Values estimated by a neural network for possibly hypothetical materials

At the ML-hybrid DFT (HSE06) level, triclinic Bi$_7$FeSb$_{24}$O$_{48}$ (space group P1) shows an estimated bandgap energy of 2.72 eV.
According to ML-hybrid DFT (HSE06), monoclinic Cs$_2$GeS$_4$ (space group C2/m) has an estimated bandgap energy of 3.40 eV.
According to ML-DD-r2SCANH with spin-orbit coupling, triclinic Be$_4$AlGeN$_3$O$_3$ (space group P-1) has an estimated bandgap energy of 6.82 eV.
At the ML-hybrid DFT (HSE06) level, orthorhombic CaC$_2$O$_4$ (calcium ethanedioate) (space group Pmna) shows an estimated bandgap energy of 4.97 eV.